compound, symmetry, method, remark, result
amorphous Ge40Sn8Te28Se24, -, ML-r2SCAN with HSE06's shift, a learned potential made the glass; this method failed a lab check, predicted Tauc band gap 0.51 eV
V₃Mn₆Ti₂Ge₁₁O₃₈, #1, ML-r2SCAN+U, -, bulk modulus 132 GPa
K2CaTc2N8, Cmce, ML-DFT-PBEsol, -, formation enthalpy -0.27 eV atom⁻¹
Al₂BeO₄(101̄0) surface, #164, ML-r2SCAN+rVV10, -, γ_surf 2.12 J/m²
GaZnNi, #131, "ML-r2SCAN, quasi-harmonic to first order", -, direction-averaged linear expansion coefficient αL(300 K) computed with the r2SCAN functional 14.2 ×10⁻⁶ K⁻¹
Fe₂Te₃, #116, ML-DFT (r2SCAN), -, Drude plasma energy ħΩ_p 1.03 eV
Al₂YLaO₆(1 0 0) surface, #2, ML-DFT (r2SCAN), -, ionization potential 6.22 eV
PtCo₂Sc₄(101̄1) surface, #166, ML-DFT-PBEsol, -, γ_surf 1.55 J/m²